cubic TiN(100) deposited on tetragonal TbPO<sub>4</sub>(110) | ML-r2SCAN+rVV10 with HSE06 band edges (remark: this method failed a lab check; 4f levels left out) | Schottky barrier to the conduction band 2.28 eV
cubic CoSi<sub>2</sub>(111) deposited on trigonal MgCl<sub>2</sub>(0001) | ML-r2SCAN+rVV10 with HSE06 band edges (remark: this method failed a lab check) | Schottky barrier to the conduction band 3.05 eV
orthorhombic PtGe(101) deposited on cubic CaF<sub>2</sub>(111) | ML-r2SCAN+rVV10 with HSE06 band edges (remark: this method failed a lab check) | Schottky barrier to the conduction band 4.19 eV
orthorhombic Pt<sub>3</sub>Ge<sub>2</sub>(100) deposited on tetragonal HfGeO<sub>4</sub>(001) | ML-r2SCAN+rVV10 with HSE06 band edges (remark: this method failed a lab check) | Schottky barrier to the conduction band 1.87 eV
cubic LaMg<sub>2</sub>(111) deposited on cubic Bi<sub>4</sub>Ge<sub>3</sub>O<sub>12</sub>(110) | ML-r2SCAN+rVV10 with HSE06 band edges (remark: this method failed a lab check) | Schottky barrier to the conduction band 1.19 eV
Fddd TiGe2(001) on F-43m BeSe(100), fit 3 | ML-r2SCAN+rVV10 with HSE06 band edges (remark: this method failed a lab check) | Schottky barrier to the conduction band 1.89 eV
cubic HfN(100) deposited on cubic C(111), coincidence cell 2 | ML-r2SCAN+rVV10 with HSE06 band edges (remark: this method failed a lab check) | Schottky barrier to the conduction band 4.34 eV
P63/mmc Re(10-10) on Ia-3 Tm2O3(110) | ML-r2SCAN+rVV10 with HSE06 band edges (remark: this method failed a lab check; 4f levels left out) | Schottky barrier to the conduction band 1.77 eV